Predictions of a model fitted to DFT for possibly hypothetical materials (not calculations)

Calculations on C2H8CdCl3N (space group P21/c) with ML-r²SCAN+rVV10 yield a hole eff. mass of 4 m_0.
Calculations on KZn(GaH4)3 (space group R3) with ML-r²SCAN yield a static dielectric constant of 6.0.
Calculations on a dilute Ca impurity in tetragonal Sn (space group I41/amd) with ML-r²SCAN yield an enthalpy of dissolution of the solute from its elemental form of -1.1 eV.
With ML-r²SCAN+rVV10 with HSE06 band edges, we obtain for hexagonal AlN(10-10) with a tetragonal Cu2ZnSnSe4(100) overlayer a valence band offset (Cu2ZnSnSe4 relative to AlN) of 2.1 eV.
With ML-r²SCAN, we obtain for a (111)-oriented surface of monoclinic La4W8Ge8C3 (space group C2) a surface energy per unit area of 1.6 J/m2.
Calculations on S vacancy migration in zinc blende MgS (ion charge: -2, path: the easiest) with ML-HSE06 on a learned potential's paths yield a barrier height for migration of 1.4 eV.
Calculations on a-Ge-Si-Se-Te (27 at.% Si, 24 at.% Se and 7 at.% Te, balance Ge) with ML-r²SCAN with HSE06's shift (remark: a learned potential made the glass; this method failed a lab check) yield an estimated E_g (Tauc) of 0.8 eV.
With ML-HSE06 + SOC, we obtain for the Al0.3125Ga0.6875As0.75P0.25/Si0.46875Ge0.4375Sn0.09375 interface on a (001) Si0.75Ge0.25 substrate (remark: this method failed a lab check) a valence band offset (Al0.3125Ga0.6875As0.75P0.25 relative to Si0.46875Ge0.4375Sn0.09375) of -0.6 eV.
Calculations on a cubic K3AuO(100)/tetragonal KN3(001) stack with ML-r²SCAN+rVV10 (remark: this method failed a lab check) yield a work of separation of 0.5 J/m2.
With ML-r²SCAN, we obtain for Cd3W on a HfO2 substrate (remark: a learned potential made the glass) a work of adhesion W_ad for rigid separation of 0.8 J/m2.
Calculations on orthorhombic BaSc3As3O14 (space group Pna21) with ML-HSE06 yield an estimated band gap of 5.3 eV.
Calculations on a dilute Al impurity in hexagonal La (space group P63/mmc) with ML-r²SCAN yield an enthalpy of dissolution of the solute from its elemental form of -0.7 eV.
Calculations on the In0.4375Al0.1875Ga0.375As/Ga0.5In0.5P interface on a (001) InP substrate with ML-HSE06 + SOC (remark: this method failed a lab check) yield a conduction band offset (In0.5Ga0.5P relative to In0.4375Al0.1875Ga0.375As) of 0.3 eV.
Calculations on the ScAs/BeTe(110) interface with ML-r²SCAN yield an interface energy of 0.3 J/m2.
With ML-RPBE, we obtain for a (110)-oriented surface of tetragonal La17Ga6Bi13 (space group I4/mcm) an O adsorption energy (RPBE) of -2.3 eV.
With ML-HSE06, we obtain for triclinic LaLu6In5O18 (space group P1) an ion-clamped dielectric constant of 3.9.
With ML-r²SCAN, we obtain for tetragonal Sr2RhAu3Ga4 (space group P-4m2) a shear modulus of 25 GPa.
With ML-r²SCAN, we obtain for orthorhombic Ti5C4N (space group Immm) an estimated band gap of 0.0 eV.
With ML-r²SCAN, we obtain for Tc3Pd on a ZrO2 substrate (remark: a learned potential made the glass; this method failed a lab check) an effective metal work function of 4.4 eV.
Calculations on a dilute Mn solute in Au (space group Cmce) with ML-r²SCAN+rVV10 yield an enthalpy of dissolution of the solute from its elemental form of -0.7 eV.
With ML-r²SCAN, we obtain for the (110) surface of Cd6SbAs3 (space group Ia-3) a surface energy per unit area of 0.4 J/m2.
With ML-HSE06 + SOC, we obtain for the In0.625Al0.375As0.375P0.625/Mg0.875Cd0.125S interface on a (110) Ge substrate (remark: this method failed a lab check) a conduction band offset (Cd0.125Mg0.875S relative to In0.625Al0.375As0.375P0.625) of 0.2 eV.
Calculations on a (111)-oriented surface of orthorhombic TiRu3P2 (space group Pmc21) with ML-r²SCAN yield an electron work function of 4.4 eV.
Calculations on a (11-20)-oriented surface of rhombohedral Tm3ScO6 (space group R-3) (from the bulk band edges) with ML-HSE06 (remark: 4f levels left out) yield a VBM depth below vacuum of 5.8 eV.
Calculations on crystalline PtYC2 on a ZrO2 substrate with ML-r²SCAN (remark: a learned potential made the glass) yield a work of adhesion W_ad for rigid separation of 2.9 J/m2.
Calculations on rhombohedral NbFeAs2 (space group R3) with ML-r²SCAN yield a resistivity ρ at 300 K of 99 μΩ cm.
With ML-r²SCAN and r²SCAN+rVV10, we obtain for triclinic SrZrTe3 (space group P-1) an ion-clamped dielectric constant of 12.
Calculations on a (201)-oriented surface of monoclinic Sc4O3 (space group C2/m) with ML-r²SCAN yield an electron work function of 3.0 eV.
With ML-r²SCAN+rVV10 with HSE06 band edges, we obtain for cubic Si(110) with a rhombohedral NdAlO3(0001) overlayer, lattice match 4 (remark: 4f levels left out) a valence band offset (NdAlO3 relative to Si) of -4.1 eV.
Calculations on a-Te-Ge-Ag (36 at.% Ge and 8 at.% Ag, balance Te) with ML-r²SCAN+rVV10 (remark: a learned potential made the glass) yield an E of 29 GPa.
Calculations on Sr2BiScO6 (space group P21/c) with an ML model of an optimally tuned hybrid with spin-orbit coupling yield an estimated band gap of 4.3 eV.
Calculations on largely disordered La3Cu on a ZrO2 substrate, with 4.5 O/nm² at the interface with ML-r²SCAN (remark: a learned potential made the glass) yield a work of adhesion W_ad for rigid separation of 4.4 J/m2.